{"formula": "bilayer Hf3Te2", "xc": "ML-r²SCAN+rVV10", "remark": "this method failed a lab check", "work of separation [J m-2]": 0.459}